Machine-learning estimates, not calculations

[surrogate HSE06] monoclinic zirconium dioxide (space group P21/c, No. 14), Y_Zr–C_Zr center (remark: shallow levels aren't counted): (0/+1) donor level above the valence band = 0.73 eV